Estimates, from a fitted model

For each compound: ML-estimated thermal conductivity [W/(m K)]; ML-estimated linear thermal expansion coefficient [10⁻⁶ K⁻¹]; ML-estimated melting point T_m [K]; ML-estimated Debye temperature [K]; ML-estimated shear modulus G [gigapascals]
CoCr$_{4}$Gd$_{2}$K$_{3}$O$_{18}$, 2.07 16.5 1200 311 21.0
Na$_{2}$CdSnSe$_{4}$ (sodium cadmium tin selenide), 0.87 19.4 1000 175 10.6
Cd2Ge2Sb3P, 2.34 7.1 790 225 23.7
NiGe$_{3}$ (nickel germanide) (#204), 27.6 14.3 840 354 52
Cu3NbS3.27Se0.73, 2.89 11.3 1400 285 26.8
Mg2Ge0.14Si0.86, 4.39 13.3 1300 560 47.6
Si$_{2}$PdS$_{6}$, 13.2 11.6 980 247 14.5
Mg$_{2}$Sb$_{2}$S, 2.36 8.9 1200 249 19.2